# Output of a DFT surrogate for known or invented materials (not simulated directly)

At the ML-r2SCAN level, Sb<sub>2</sub>AsSe [Cm] shows an estimated E<sub>gap</sub> of 0.00 eV.